Values estimated by a neural network for possibly hypothetical materials (not calculations).

Within ML-r2SCAN, CrRh6Pt [P4/mmm, tetragonal] is found to have an electrical resistivity times electron mean free path (ρ·λ) for transport along the best axis of 5.6 ×10⁻¹⁶ Ω m².
Within ML-r2SCAN, H5NiGa6 [Cmmm, orthorhombic] is found to have a ν of 0.33.